A fitted model's guesses (not simulated directly)

tetragonal Ni2Pt4ScTi [#139] by ML-DFT-r2SCAN → elastic shear modulus 100 GPa